Values estimated by a neural network for known or invented materials:

[ML-r2SCAN+rVV10] AgBiSnSeS2 (Ima2): ΔEf = -0.3 eV per atom